Predictions of a model fitted to DFT.

ScMgP2O7 (space group C2), at 300 K; ML-r2SCAN; isotopically pure lattice thermal conductivity: 4 W/(m K)
monoclinic AcAlO6SrTi (space group C2/c, No. 15), at T = 300 K; ML-r2SCAN; isotopically pure lattice thermal conductivity: 5 W/(m K)
RbUO3Br (space group P-31m), at 300 K; ML-r2SCAN; isotopically pure lattice thermal conductivity: 1.3 W/(m K)
cubic Ge3Li2SSe6 (space group Fd-3m, No. 227); ML-r2SCAN; mean lattice thermal conductivity with one isotope of each element at 300 K by the Boltzmann equation in r2SCAN: 1.9 W/(m K)
Li3CdSbO5 (space group P-1); ML-r2SCAN; mean lattice thermal conductivity with one isotope of each element at 300 K by the Boltzmann equation in r2SCAN: 3 W/(m K)
monoclinic InNa3O6Tl2 (space group C2/m, No. 12), at T = 300 K; ML-r2SCAN; isotopically pure lattice thermal conductivity: 4 W/(m K)
SrNiGe2O6 (space group C2/c), at 300 K; ML-r²SCAN+U; isotopically pure lattice thermal conductivity: 6 W/(m K)
rhombohedral InSiTe3 (space group R-3, No. 148), temperature: 300; ML-r²SCAN+rVV10; mean lattice thermal conductivity with one isotope of each element at 300 K by the Boltzmann equation in r2SCAN: 2.0 W/(m K)
monoclinic AlSeO4·F2O (space group C2/c, No. 15), at T = 300 K; ML-r²SCAN+U; isotopically pure lattice thermal conductivity: 3 W/(m K)
orthorhombic Se3SrZn2 (space group Cmc21, No. 36), temperature: 300; ML-r2SCAN; mean lattice thermal conductivity with one isotope of each element at 300 K by the Boltzmann equation in r2SCAN: 1.5 W/(m K)
LiAl2AsS2 (space group Cmc21); ML-r2SCAN; mean lattice thermal conductivity with one isotope of each element at 300 K by the Boltzmann equation in r2SCAN: 22 W/(m K)
orthorhombic Ba2Bi16Cd7MgSr14 (space group Ibam, No. 72); ML-r²SCAN+rVV10; mean lattice thermal conductivity with one isotope of each element at 300 K by the Boltzmann equation in r2SCAN: 0.7 W/(m K)
orthorhombic AlIn3LiP3STe (space group Imm2, No. 44), temperature: 300; ML-r²SCAN+rVV10; mean lattice thermal conductivity with one isotope of each element at 300 K by the Boltzmann equation in r2SCAN: 11 W/(m K)
monoclinic C12H11IN2S (space group Cc, No. 9), at T = 300 K; ML-r2SCAN; isotopically pure lattice thermal conductivity: 1.1 W/(m K)
orthorhombic AgInPuS4 (space group Imma, No. 74); ML-r²SCAN+rVV10; mean lattice thermal conductivity with one isotope of each element at 300 K by the Boltzmann equation in r2SCAN: 2.0 W/(m K)
orthorhombic Ca3Ga2P4 (space group Pnnm, No. 58); ML-r²SCAN+rVV10; mean lattice thermal conductivity with one isotope of each element at 300 K by the Boltzmann equation in r2SCAN: 4 W/(m K)
La2FeTe4 (space group P-1), at 300 K; ML-r²SCAN+rVV10; isotopically pure lattice thermal conductivity: 1.1 W/(m K)
hexagonal MoN2 (space group P-6m2, No. 187), at T = 300 K; ML-r2SCAN; isotopically pure lattice thermal conductivity: 217 W/(m K)
tetragonal BiF4Na (space group I41/a, No. 88), at T = 300 K; ML-r2SCAN; isotopically pure lattice thermal conductivity: 1.4 W/(m K)
orthorhombic Ba3SnTe4 (space group Pmm2, No. 25), at T = 300 K; ML-r2SCAN; isotopically pure lattice thermal conductivity: 1.6 W/(m K)
monoclinic Ba6Rb3S6Sn2Tl3 (space group P21, No. 4), temperature: 300; ML-r2SCAN; mean lattice thermal conductivity with one isotope of each element at 300 K by the Boltzmann equation in r2SCAN: 0.6 W/(m K)
Sr2TcRu2O8 (space group Pcca); ML-r2SCAN; mean lattice thermal conductivity with one isotope of each element at 300 K by the Boltzmann equation in r2SCAN: 5 W/(m K)
orthorhombic AgCuS3Zr (space group Cmcm, No. 63); ML-r2SCAN; mean lattice thermal conductivity with one isotope of each element at 300 K by the Boltzmann equation in r2SCAN: 1.5 W/(m K)
rhombohedral B4LaO12Y3 (space group R32, No. 155), at T = 300 K; ML-r2SCAN; isotopically pure lattice thermal conductivity: 1.8 W/(m K)